Machine-learning estimates, not calculations

Calculations on the C-ended tungsten carbide-structured WC(0001)/Be(0001) interface with surrogate r2SCAN+rVV10 (remark: this method has passed no lab check, and failed one on pairs that react) yield an interfacial work of separation of 6 J/m². With surrogate r2SCAN+rVV10, we obtain for F-43m ZnTe(111)B with a F-43m BN(111)A overlayer an interfacial work of separation of 1.2 J/m². With surrogate r2SCAN+rVV10, we obtain for R-3c AlF3(0001) with a R-3m BaSiF6(11-20) overlayer an interfacial work of separation of 0.6 J/m². Calculations on Pnma ZrGe(010) with a P4/nmm HfSiS(001) overlayer with surrogate r2SCAN+rVV10 yield an interfacial work of separation of 1.3 J/m². With surrogate r2SCAN+rVV10, we obtain for R-3 NaBiO3(0001) with a P3121 GaPO4(0001) overlayer an interfacial work of separation of 0.5 J/m². With surrogate r2SCAN+rVV10, we obtain for P63/mmc WB2(0001) with a P6/mmm NbB2(10-11) overlayer an interfacial work of separation of 4.7 J/m². Calculations on Pnnm CrB4(101) on Fd-3m NdPt2(100) with surrogate r2SCAN+rVV10 yield an interfacial work of separation of 3.5 J/m². Calculations on Fddd BaAu2P4(001) with an I4/mcm Hf2Ge(101) overlayer with surrogate r2SCAN+rVV10 (remark: this method failed a lab check: work of separation) yield an interfacial work of separation of 2.9 J/m².